Estimated by a model fitted to DFT

- tetragonal rutile SnO2, Si on Sn's site next to interstitial F: estimated HSE06 binding energy (positive if they attract) (Fermi level at the valence band's top) 0.46 eV
- fluorite CaF2, In on Ca's site next to W on Ca's site: ML-predicted HSE06 binding energy (positive if they attract) (between neutral defects) 0.87 eV